Compound & Theory & Remark & Elastic modulus [GPa] \\
\hline
a-HfSiBC (atomic ratio Hf:Si:B:C = 3:14:31:52) & ML-r2SCAN meta-GGA & a learned potential made the glass; the modulus is about 15% above a fully relaxed glass's & 190 \\
amorphous Sb48Te41Se11 & ML-r2SCAN+rVV10 & a learned potential made the glass & 21.7 \\
a-Ga34.8Si4.3O60.9 & ML-r2SCAN+rVV10 & a learned potential made the glass & 108 \\
a-Ta–Y–Ba–O–N (17.1 at.% Ta, 14.2 at.% Y, 4.3 at.% Ba, 56.7 at.% O and 7.7 at.% N) & ML-r2SCAN+rVV10 & a learned potential made the glass & 95 \\
a-Ge18.8B17.4O63.8 & ML-r2SCAN+rVV10 & a learned potential made the glass & 35.8 \\
CoFeTiNb amorphous alloy (atomic ratio Co:Fe:Ti:Nb = 37:34:18:11) & ML-r2SCAN meta-GGA & a learned potential made the glass; the modulus is about 15% above a fully relaxed glass's & 140 \\
a-SiTeSe (atomic ratio Si:Te:Se = 14:14:72) & ML-r2SCAN+rVV10 & a learned potential made the glass & 13.1 \\
a-GeSiTe (atomic ratio Ge:Si:Te = 8:15:77) & ML-r2SCAN+rVV10 & a learned potential made the glass & 17.8 \\
a-InGeSe (atomic ratio In:Ge:Se = 16:52:32) & ML-r2SCAN+rVV10 & a learned potential made the glass & 50.4 \\
a-B–Si–O–N (22.6 at.% B, 15 at.% Si, 59.3 at.% O and 3.1 at.% N) & ML-r2SCAN+rVV10 & a learned potential made the glass & 39.3 \\
amorphous Zr39Hf31Mg30 oxynitride with 19% N & ML-r2SCAN+rVV10 & a learned potential made the glass & 142 \\
a-Sn16.3Si10.1Al8.3O65.3 & ML-r2SCAN+rVV10 & a learned potential made the glass & 106 \\
amorphous Sc44Ni26Si26O4 at 2.024 g/cm³ & ML-r2SCAN+rVV10 & a learned potential made the glass & 103 \\
a-Sn15Ge13Hf5.3O66.7 & ML-r2SCAN+rVV10 & a learned potential made the glass & 104 \\
a-Si17.9Al11.8Zn8.4O61.9 & ML-r2SCAN+rVV10 & a learned potential made the glass & 84 \\
a-Hf19.4Y9.2Ta5.4O66 & ML-r2SCAN+rVV10 & a learned potential made the glass & 132 \\
amorphous Zn41W27Ti19Ga13 oxide & ML-r2SCAN+rVV10 & a learned potential made the glass & 68 \\
a-Al22.6Ca11.9Zr6.6O58.9 & ML-r2SCAN+rVV10 & a learned potential made the glass & 108 \\
a-InAgS (atomic ratio In:Ag:S = 22:10:68) & ML-r2SCAN+rVV10 & a learned potential made the glass & 33.3 \\
a-GeAsTeSe (atomic ratio Ge:As:Te:Se = 37:23:24:16) & ML-r2SCAN+rVV10 & a learned potential made the glass & 29.2 \\
a-GaInTe (atomic ratio Ga:In:Te = 70:7:23) & ML-r2SCAN+rVV10 & a learned potential made the glass & 56 \\
amorphous Ge47Sb6Se25Te22 & ML-r2SCAN+rVV10 & a learned potential made the glass & 30.8 \\
a-B20.1Mg10.4Zr9.6O59.8 & ML-r2SCAN+rVV10 & a learned potential made the glass & 91 \\
a-Te28.1Ti4.1Zn1.7O66.1 & ML-r2SCAN+rVV10 & a learned potential made the glass & 48.9 \\